- Ag(001)/LiCl(001) stack: ML-r2SCAN+rVV10 with HSE06 band edges electron barrier 3.64 eV
- La0.6Hf0.4O1.46N0.16 gate dielectric on SiGe3: ML-r2SCAN with hybrid band edges (remark: a learned potential made the glass; this method failed a lab check) electron barrier 2.27 eV
- 1L-MoTe2 contacted by Sb(0001): ML-r2SCAN+rVV10 unrelaxed work of separation 0.27 J/m²
- RaSn in P6_3/mmc: ML-r2SCAN+rVV10 formation energy -0.68 eV/atom
- Cr5O2(WO4)2 in Cm: ML-r2SCAN+U electron effective mass 5.2 m_e
- In0.4375Ga0.5625As0.4375Sb0.5625–In0.625Ga0.375As heterointerface, (110) orientation, at the in-plane lattice constant of InAs: ML-HSE06+SOC (remark: this method failed a lab check) electron barrier from the first layer into the second -0.51 eV
- amorphous La-Ti-Ba-O-N (cation ratio La:Ti:Ba = 48:42:10, N/(N+O) = 0.5): ML-r2SCAN with HSE06's shift (remark: a learned potential made the glass; this method failed a lab check) predicted Tauc gap 3.06 eV
- TiNi3/c-BN(001) contact: ML-r2SCAN with HSE06 band edges (remark: this method failed a lab check) electron barrier 3.56 eV
- CuGa2/AlGaN2(000-1) contact: ML-r2SCAN with HSE06 band edges (remark: this method failed a lab check) electron barrier 1.63 eV
- amorphous Si64Ta16Sc15Ti5 oxide: ML-r2SCAN meta-GGA (remark: a learned potential made the glass) predicted gap with tail states 3.69 eV
- amorphous SiO2/HfO2 with an oxide layer of 50% In and 50% Nb, at 10.9×10¹⁴ cations/cm²: ML-r2SCAN meta-GGA (remark: a learned potential made the glass; this method failed a lab check; the HfO2 is largely crystalline) threshold shift -0.139 V
- rhombohedral Bi2Se3(0001)/orthorhombic RuAl2(111) interface, fit 3: ML-r2SCAN+rVV10 with HSE06 band edges valence offset (film less substrate) -1.24 eV